Surrogate-model predictions

An Al dopant on a Si site paired with the vanadium interstitial in 4H-SiC (space group P6₃mc) was studied in surrogate DFT-HSE06, where its binding energy (positive if they attract) (Fermi level at the valence band's top) equals 1.69 eV.

Within surrogate HSE06, substitutional Y on the In site in the first coordination shell of substitutional Ga on the Zn site in crystalline InGaZnO4, with Ga and Zn ordered in rows is found to have a pair binding energy (Ga_Zn(+1) + Y_In(0) → Ga_Zn–Y_In(+1)) of 0.04 eV.

Within ML-HSE06, oxygen in place of one nitrogen atom paired with substitutional phosphorus on the gallium sublattice in wurtzite GaN is found to have a binding energy with pair and constituents neutral of 0.97 eV.

A nearest-neighbor pair of K on the Ga site and Ca substituting for Ga in β-Ga2O3 was studied in ML-predicted HSE06, where its pair binding energy at total charge -3 equals -0.58 eV.

A complex of Se replacing a P atom and a Ga vacancy in zinc-blende GaP was studied in ML-predicted HSE06, where its association energy for Se_P(+1) + v_Ga(-3) → Se_P–v_Ga(-2) equals 1.75 eV.

Within ML-estimated HSE06, the nearest-neighbour pair of C on the O sublattice and substitutional Be on the Zr site in HfZrO4 (space group Pc) (an ordered alloy) is found to have a fixed-charge binding energy for Be_Zr(-2) + C_O(-2) → Be_Zr–C_O(-4) of -0.62 eV.

Within ML-predicted HSE06, the 1NN complex of P occupying one O site with the B_Si substitutional defect in orthorhombic Si2N2O is found to have a binding energy of the complex formed via B_Si(-1) + P_O(0) → B_Si–P_O(-1) of 0.7 eV.

Within ML-estimated HSE06, B on Ge's site next to interstitial Na in rutile GeO2 is found to have a E_B (neutral) of 4.08 eV.

Na on Hf's site next to interstitial H in monoclinic HfO2 (space group P21/c) was studied in estimated HSE06, where its binding energy of the +1 complex equals 0.56 eV.

Within surrogate HSE06, substitutional Ca on the Zr sublattice paired with a Cr_i interstitial in monoclinic ZrO2 is found to have a binding energy (positive if they attract) (Ca_Zr(0) + Cr_i(+3) → Ca_Zr–Cr_i(+3)) of 0.47 eV.

One Zr atom in place of a host Ga atom adjacent to F substituting for As in zinc-blende GaAs was studied in ML-predicted HSE06, where its fixed-charge binding energy for F_As(0) + Zr_Ga(+1) → F_As–Zr_Ga(+1) equals 0.82 eV.

Within estimated HSE06, Si on the As sublattice with S on the As sublattice as its nearest neighbour in zinc-blende BAs is found to have a binding energy in the neutral charge state of 2.29 eV.

Within surrogate HSE06, the Na_Mg-Te_O complex in MgO (space group Fm-3m) is found to have a binding energy (positive if they attract) (Na_Mg(0) + Te_O(+4) → Na_Mg–Te_O(+4)) of 2.35 eV.

Within ML-estimated HSE06 hybrid DFT, a pair made of Na at an interstitial site and vanadium at an interstitial site in zinc-blende Si₀.₅Ge₀.₅ (compositionally ordered alloy) is found to have a binding energy (positive if they attract) (between neutral defects) of 0.48 eV.

Mg replacing a W atom paired with substitutional Mo on the W sublattice in tungstenite (WS2) (space group P63/mmc) was studied in surrogate HSE06, where its reaction energy gain for Mg_W(-2) + Mo_W(0) → Mg_W–Mo_W(-2) equals -0.11 eV.

A P_Zn substitution beside Al at a Zn site in wurtzite ZnO was studied in surrogate HSE06, where its complex binding energy for total charge +4 equals -1.33 eV.

Cl on the Ge sublattice as a nearest neighbour of H at an interstitial site in germanium was studied in surrogate HSE06, where its neutral complex dissociation energy equals 2.22 eV.

Fe on the B sublattice next to La occupying one B site in h-BN (space group P63/mmc) was studied in surrogate HSE06, where its binding energy (positive if they attract) (Fe_B(+1) + La_B(+1) → Fe_B–La_B(+2)) equals 0.87 eV.

Within surrogate HSE06, substitutional Cd on the Si site in the first coordination shell of the Fe interstitial in diamond cubic Si is found to have a binding energy (positive if they attract) (Cd_Si(-1) + Fe_i(0) → Cd_Si–Fe_i(-1)) of 1.05 eV.

Se substituting for P and the B_In substitutional defect side by side in zinc-blende InP (space group F-43m) was studied in ML-predicted HSE06, where its binding energy of the complex formed via B_In(0) + Se_P(+1) → B_In–Se_P(+1) equals 0 eV.

Within ML-HSE06, niobium replacing a molybdenum atom beside a Ca_Mo substitution in bulk 2H-MoS2 is found to have a stabilization energy of the pair in Ca_Mo(-1) + Nb_Mo(-1) → Ca_Mo–Nb_Mo(-2) of -0.28 eV.

Within ML-HSE06, F on O's site next to Sn on Al's site in alpha-Al2O3 (space group R-3c) is found to have a reaction energy gain for F_O(-1) + Sn_Al(-1) + 2 e⁻ → F_O–Sn_Al(-4) of 2.16 eV.

Silicon replacing a copper atom next to an extra, interstitial cobalt atom in Cu2O (space group Pn-3m) was studied in surrogate HSE06, where its binding energy (positive if they attract) (Si_Cu(0) + Co_i(0) → Si_Cu–Co_i(0)) equals 1.04 eV.

Within estimated HSE06, Co at an interstitial site in the first coordination shell of Ta substituting for Zr in ZrSiO4 (space group I41/amd) is found to have an energy gain upon Ta_Zr(+1) + Co_i(+3) → Ta_Zr–Co_i(+4) of -1.06 eV.

Substitutional Zn on the Si sublattice next to Zn in place of one Si atom in α-quartz SiO2 was studied in ML-HSE06, where its binding energy for Zn_Si(-2) + Zn_Si(-2) → Zn_Si–Zn_Si(-4) equals -2.57 eV.

In at a site normally held by C adjacent to a single P atom replacing C in diamond was studied in surrogate HSE06, where its binding energy (positive if they attract) (In_C(-1) + P_C(+1) → In_C–P_C(0)) equals -0.55 eV.

A complex of Be substituting for In and Sc substituting for In in bixbyite In2O3 (space group Ia-3) was studied in surrogate HSE06, where its complex binding energy for total charge +1 equals 0.28 eV.

The 1NN complex of As occupying one N site with N at an interstitial site in wurtzite AlN (space group P63mc) was studied in ML-estimated HSE06, where its complex binding energy, As_N(0) + N_i(-1) → As_N–N_i(-1) equals 0.32 eV.

Within ML-HSE06, a Fe_La substitution next to Zr at a La site in hexagonal La2O3 (space group P-3m1) is found to have a binding energy of the -2 complex of 0.68 eV.

A complex of F on the Se site and Sb in place of one Zn atom in zinc-blende ZnSe was studied in ML-predicted HSE06, where its binding energy of the +1 complex equals 0.72 eV.

The Sc_Y-Ta_Y complex in bixbyite Y2O3 was studied in surrogate HSE06, where its binding energy with the Fermi level at the conduction band's bottom equals 0.09 eV.

A missing Al atom paired with interstitial Li in zinc-blende AlAs was studied in estimated HSE06, where its binding energy (positive if they attract) (between neutral defects) equals 2.21 eV.